Machine-learning estimates, not calculations

compound  symmetry  system  functional  result
zinc-blende ZnS  F-43m, cubic  interstitial Cu atom next to an interstitial vanadium atom  surrogate HSE06  binding energy Eb for neutral defects (energy released on pairing) 1.4 eV
cubic Y2O3  Ia-3  1NN complex of Si on the Y sublattice with the Zn_Y substitutional defect  estimated HSE06  binding energy for Si_Y(-1) + Zn_Y(-3) → Si_Y–Zn_Y(-4) 0.22 eV
zinc-blende InP  F-43m  B_In substitution paired with tin replacing an indium atom  ML-estimated HSE06  binding energy when E_F lies at the valence band's top -0.03 eV
zinc-blende SiGe  F-43m  F on Si's site next to P on Si's site, an ordered alloy  ML-HSE06  pair binding energy at total charge 0 0.8 eV